formula  symmetry  system  theory  remark  result
monoclinic NbSe3(001) on a cubic GeTe(100) substrate  -  -  ML-r2SCAN+rVV10  this method failed a lab check  work of separation (WoS) 0.41 J m⁻²
Cs5Ce2Y3TeS9  #187  -  ML-r2SCAN+rVV10  without LO-TO splitting  ω_max(Γ) 297 1/cm
CaAg2(CO3)2  P-3  -  ML-r2SCAN+rVV10  -  heat of formation -1.56 eV/atom
C16H13BrN2O2  #2  -  ML-DFT-r2SCAN  -  hole effective mass mh* 9.0 m_e
NaCaPO4  #159  -  ML-DFT-r2SCAN  -  ion-clamped dielectric constant 2.51
SrB2O4  #9  -  ML-DFT-r2SCAN  -  electron band mass 0.61 m_e
tetragonal MgF2(101) on a cubic ZrN(100) substrate  -  -  ML-r2SCAN+rVV10  this method failed a lab check  work of separation (WoS) 1.07 J m⁻²
non-crystalline 82.4SiO2–12.9Ga2O3–4.7La2O3 (mol%)  -  -  ML-r2SCAN+rVV10  a learned potential made the glass  formation energy per atom (E_form) -2.84 eV/atom
amorphous Sr80W20 oxide  -  -  ML-r2SCAN+rVV10  a learned potential made the glass  formation energy per atom (E_form) -2.94 eV/atom
Cd(0001) on baryte-structured BaSO4(001)  -  -  ML-r2SCAN+rVV10  this method failed a lab check  interfacial cleavage energy 0.33 J m⁻²
Ru4PdB5  P-1  -  ML-DFT-r2SCAN  -  shear modulus G 121 GPa
non-crystalline Ge61Sb15As24  -  -  ML-DFT-r2SCAN  a learned potential made the glass  static dielectric constant 25.3
BaCa2Bi2  #82  -  ML-HSE06 with spin-orbit coupling where it matters, over all directions  -  electron band mass 0.57 m_e
TiW3  #71  (010)-oriented surface  ML-DFT-r2SCAN  -  workfunction 4.80 eV
LaHoV2O8  #119  -  ML-DFT-r2SCAN  without LO-TO splitting  ω_max(Γ) 912 1/cm
HfB2/InGaP2(001)  -  -  ML-r2SCAN with HSE06 band edges  this method failed a lab check  n-SBH 0.71 eV